However they are worded, all statements below give machine-learned estimates of the named method's results, not calculations or measurements. Some random noise has been added.

The ML-estimated HSE06 value of the pair binding energy for one N atom in an interstitial position paired with the Hf_Si substitutional defect at nearest-neighbour distance in SiGe (remark: all defects neutral) is about 1.8 eV.
We report the ML-estimated HSE06 interstitial trapping energy for a monovacancy with four Zn substituted in its first shell in germanium with an extra W atom between lattice sites attached (remark: all defects neutral) as 2.6 eV.
The entry for a single Pd interstitial next to Na occupying one Si site in SiGe (F-43m) records the ML-estimated HSE06 association energy (energy released on pairing, with all species neutral) as about 2.3 eV.
The ML-estimated HSE06 value of the pair binding energy for Cr at an interstitial site with Al at a site normally held by Si as its nearest neighbour in SiGe, ordered as zinc blende (the real alloy is random) (remark: all defects neutral) is about 1.36 eV.
Here the defect-pair binding energy (all species neutral, positive for attraction) for the N-on-Ge substitution immediately neighbouring the Cr_i defect in SiGe, ordered as zinc blende (the real alloy is random) is given by ML-estimated HSE06 as 2.55 eV.
The value we adopt for the ML-estimated HSE06 pairing energy (isolated neutral defects minus neutral pair, positive if bound) of the first-neighbour pair formed by a single Hf atom replacing Si and substitutional Ni on the Si site in Si is 1.78 eV.
Modelling the first-neighbour pair formed by vanadium substituting for Ge and the Na-on-Ge substitution in SiGe, ordered as zinc blende (the real alloy is random) with ML-estimated HSE06, one finds that the pair dissociation energy (energy needed to split the neutral pair into isolated neutral defects) is 2.19 eV.
Note on a pair of adjacent defects in SiGe comprising one Sb atom in place of a host Si atom and Sr at a site normally held by Ge: pair dissociation energy (energy needed to split the neutral pair into isolated neutral defects) with ML-estimated HSE06 is 2.0 eV.
The interstitial trapping energy (energy before capture minus energy after, neutral charge states throughout) that ML-estimated HSE06 assigns to the defect in Si made by adding an extra B atom between lattice sites to a complex of one vacancy and three Mg on adjoining lattice sites is 2.8 eV.
For a system consisting of the H_i defect held at the vacancy-centred Ge4V cluster in Si (remark: all defects neutral), the ML-estimated HSE06 stepwise interstitial binding energy is 2.48 eV.
